ML-estimated enthalpy of formation from the elements of H4Ti at 300 K: -0.12 eV/atom
Summary
ClO3
ML-estimated enthalpy of formation: -0.16 eV atom⁻¹